Machine-learning estimates for real and hypothetical materials (not first-principles results)

* CsNa2NbO4 (space group #121), temperature: 300: ML-r2SCAN meta-GGA Tr(κL)/3 of the isotopically pure material at room temperature (BTE, r2SCAN functional) 2.11 W/m-K
* TiSi5O12 (space group #5), T/K = 300: ML-r2SCAN meta-GGA monoisotopic lattice thermal conductivity 3.2 W/m-K
* Sr6Lu4Mg3Ti9Al2O36 (space group #1): ML-r2SCAN meta-GGA Tr(κL)/3 of the isotopically pure material at room temperature (BTE, r2SCAN functional) 2.67 W/m-K
* Ba2FeSbS5 (space group Pnma), at 300 K: ML-r2SCAN+rVV10 monoisotopic lattice thermal conductivity 1.54 W/m-K
* lead(IV) sulfide (space group #166), temperature: 300: ML-r2SCAN+rVV10 Tr(κL)/3 of the isotopically pure material at room temperature (BTE, r2SCAN functional) 4.3 W/m-K
* Ba3PtZrS6 (space group #15), T/K = 300: ML-r2SCAN meta-GGA monoisotopic lattice thermal conductivity 1.38 W/m-K
* ZnCuO2 (space group #12), T/K = 300: ML-r2SCAN meta-GGA monoisotopic lattice thermal conductivity 13.1 W/m-K
* AgCuAl2S4 (space group #82), temperature: 300: ML-r2SCAN meta-GGA Tr(κL)/3 of the isotopically pure material at room temperature (BTE, r2SCAN functional) 2.26 W/m-K